Estimates for ideal, clean interfaces

Calculations on a P4/nmm CuMnAs(001)/I4/mmm TiGa₃(101) stack with ML-estimated r2SCAN+rVV10 yield a work of separation W_sep of 3.09 J/m².
Calculations on a Pm3̄m HoTl(110)/I4/mmm BaO₂(001) stack with ML-estimated r2SCAN+rVV10 (remark: this method failed a lab check: work of separation) yield a work of separation W_sep of 3.64 J/m².
With ML-estimated r2SCAN+rVV10, we obtain for a P3̄m1 Ti₂O(0001)/Fm3̄m Li₃Sb(111) stack (remark: this method failed a lab check: work of separation) a work of separation W_sep of 1.48 J/m².
Calculations on Pm-3m NdHg(100) on Fm-3m MgO(100) with ML-estimated r2SCAN+rVV10 (remark: this method failed a lab check: work of separation) yield a work of separation W_sep of 0.77 J/m².
Calculations on Pm-3m LaZn(110) on Pmmn Cu3Al(100) with ML-estimated r2SCAN+rVV10 yield a work of separation W_sep of 2.43 J/m².
Calculations on a Cmcm NiB(010)/P6̄m2 MoP(101̄1) stack with ML-estimated r2SCAN+rVV10 yield a work of separation W_sep of 3.44 J/m².
Calculations on a Pm3̄m TmIn₃(100)/P6/mmm ZrB₂(101̄1) stack with ML-estimated r2SCAN+rVV10 yield a work of separation W_sep of 2.52 J/m².
With ML-estimated r2SCAN+rVV10, we obtain for a Pm3̄m MgPd(100)/I4̄2d CuAlTe₂(001) stack (remark: this method failed a lab check: work of separation) a work of separation W_sep of 1.91 J/m².
With ML-estimated r2SCAN+rVV10, we obtain for an Im3̄m Na(111)/Pnma GeSe(100) stack (remark: this method failed a lab check: work of separation) a work of separation W_sep of 0.67 J/m².
With ML-estimated r2SCAN+rVV10, we obtain for an I4̄2m Ag₂ZnSnS₄(001)/P6₃/mmc MoS₂(0001) stack a work of separation W_sep of 0.4 J/m².
With ML-estimated r2SCAN+rVV10, we obtain for a Pnma PtGe(001)/C2/m Y₂Si₂O₇(110) stack (remark: this method failed a lab check: work of separation) a work of separation W_sep of 0.83 J/m².
With ML-estimated r2SCAN+rVV10, we obtain for a R3̄c GaF₃(101̄4)/Ibam Ba₂ZnSb₂(010) stack a work of separation W_sep of 0.87 J/m².
Calculations on a F4̄3m ZnSe(100)/R3̄m NaLuS₂(101̄4) stack with ML-estimated r2SCAN+rVV10 yield a work of separation W_sep of 0.88 J/m².
With ML-estimated r2SCAN+rVV10, we obtain for the LaGaO₃(100) (orthorhombic perovskite structure)/Ag(001) interface (remark: this method failed a lab check: a work of adhesion's change between two substrates) a work of separation W_sep of 0.92 J/m².
With ML-estimated r2SCAN+rVV10, we obtain for an I4/mcm Pt₃Ge(101)/P2₁/c Bi₂O₃(010) stack (remark: this method failed a lab check: work of separation) a work of separation W_sep of 0.72 J/m².
Calculations on a Fm3̄m Rh(110)/Fm3̄m Al(110) stack with ML-estimated r2SCAN+rVV10 yield a work of separation W_sep of 5.33 J/m².